Estimated by a model fitted to DFT

According to surrogate r²SCAN+rVV10, the hexagonal Ti(0001)/wolframite-type ZnWO4(010) interface (remark: this method failed a lab check: work of separation) has an ideal work of separation of 3.29 J/m^2. At the surrogate r²SCAN+rVV10 level, Pd(111) in contact with In2O3(01−12) (corundum structure) (remark: this method failed a lab check: a work of adhesion's change between two substrates) shows an ideal work of separation of 1.8 J/m^2. According to surrogate r²SCAN+rVV10, Fm-3m Pt(111) on P-3m1 CaZn2As2(0001) (remark: this method failed a lab check: work of separation) has an ideal work of separation of 2.21 J/m^2. According to surrogate r²SCAN+rVV10, the cubic RuAl(110)/full-Heusler Co2FeAl(110) interface has an ideal work of separation of 4.17 J/m^2. At the surrogate r²SCAN+rVV10 level, the tetragonal Ba2ZrO4(001)/cubic SrS(100) interface shows an ideal work of separation of 1.21 J/m^2. At the surrogate r²SCAN+rVV10 level, the cubic SrMg(100)/cubic SrCl2(111) interface (remark: this method failed a lab check: work of separation) shows an ideal work of separation of 0.32 J/m^2. According to surrogate r²SCAN+rVV10, the tetragonal MnGa(001)/cubic YB6(110) interface has an ideal work of separation of 3.67 J/m^2. According to surrogate r²SCAN+rVV10, P4/nmm TaMoN(001) on Pnma IrSi(101) has an ideal work of separation of 1.8 J/m^2. According to surrogate r²SCAN+rVV10, the CrB-type TaB(111)/orthorhombic V6Si5(011) interface has an ideal work of separation of 3.95 J/m^2. According to surrogate r²SCAN+rVV10, Pm-3m CsBr(110) on C2/m AlNbO4(110) has an ideal work of separation of 0.65 J/m^2. According to surrogate r²SCAN+rVV10, Ir(111) in contact with YTaO4(−111) (M′-fergusonite type) (remark: this method failed a lab check: a work of adhesion's change between two substrates) has an ideal work of separation of 1.28 J/m^2. At the surrogate r²SCAN+rVV10 level, the cubic HfN(100)/HfO2(001) [Pbca] interface (remark: this method failed a lab check: work of separation) shows an ideal work of separation of 2.1 J/m^2. According to surrogate r²SCAN+rVV10, the zinc-blende BN(111)B/rhombohedral B(10-11) interface has an ideal work of separation of 3.63 J/m^2. According to surrogate r²SCAN+rVV10, V(110) in contact with Al2SiO5(001) (andalusite type) (remark: this method failed a lab check: a work of adhesion's change between two substrates) has an ideal work of separation of 1.83 J/m^2. At the surrogate r²SCAN+rVV10 level, the hexagonal Zr(10-10)/tetragonal Ni3P(110) interface shows an ideal work of separation of 3.91 J/m^2. At the surrogate r²SCAN+rVV10 level, the cubic NaBr(100)/tetragonal Ag2BaGeS4(110) interface shows an ideal work of separation of 0.37 J/m^2. At the surrogate r²SCAN+rVV10 level, the cubic ScAl3(110)/tetragonal CuAl2(110) interface shows an ideal work of separation of 2.56 J/m^2. According to surrogate r²SCAN+rVV10, R-3m Sr3V2O8(01-12) on Pnma TaVO5(100) has an ideal work of separation of 0.24 J/m^2. According to surrogate r²SCAN+rVV10, Al3Sc(111) on Li2O(111) (antifluorite structure) (remark: this method failed a lab check: a work of adhesion's change between two substrates) has an ideal work of separation of 0.57 J/m^2. According to surrogate r²SCAN+rVV10, Fm-3m Ac(100) on Pm-3n Nb3Au(100) has an ideal work of separation of 2.66 J/m^2. At the surrogate r²SCAN+rVV10 level, the tetragonal MoB(001)/cubic ZnTe(100) interface (remark: this method failed a lab check: work of separation) shows an ideal work of separation of 1.3 J/m^2. According to surrogate r²SCAN+rVV10, the hexagonal Ti2GaC(0001)/hexagonal Zr5Al3C(0001) interface has an ideal work of separation of 3.83 J/m^2. At the surrogate r²SCAN+rVV10 level, the SiC(110) [F-43m]/orthorhombic LaGaO3(100) interface shows an ideal work of separation of 3.48 J/m^2. According to surrogate r²SCAN+rVV10, the orthorhombic SrSn(001)/tetragonal FePt(101) interface has an ideal work of separation of 2 J/m^2. According to surrogate r²SCAN+rVV10, the hexagonal BaAgSb(0001)/tetragonal AuI(001) interface has an ideal work of separation of 0.54 J/m^2. At the surrogate r²SCAN+rVV10 level, the cubic Nb3Sn(100)/cubic CdS(100) interface (remark: this method failed a lab check: work of separation) shows an ideal work of separation of 2.1 J/m^2. According to surrogate r²SCAN+rVV10, the monoclinic ZrTe3(001)/cubic TmAu(110) interface has an ideal work of separation of 1.54 J/m^2. According to surrogate r²SCAN+rVV10, the rhombohedral Ti5Al2C3(0001)/tetragonal SnO2(110) interface (remark: this method failed a lab check: work of separation) has an ideal work of separation of 4.33 J/m^2. At the surrogate r²SCAN+rVV10 level, the WC-type ZrTe(10-10)/scheelite-type SrZnF4(101) interface (remark: this method failed a lab check: work of separation) shows an ideal work of separation of 0.33 J/m^2. At the surrogate r²SCAN+rVV10 level, the hexagonal TiB2(0001)/monoclinic MoTe2(001) interface shows an ideal work of separation of 2.34 J/m^2. At the surrogate r²SCAN+rVV10 level, Pt(001) on Mo5Si3(101) (W5Si3 structure) (remark: this method has passed no lab check, and failed one on pairs that react) shows an ideal work of separation of 4.65 J/m^2. At the surrogate r²SCAN+rVV10 level, the delafossite PtCoO2(0001)/tetragonal CdSnP2(110) interface (remark: this method failed a lab check: work of separation) shows an ideal work of separation of 3.71 J/m^2.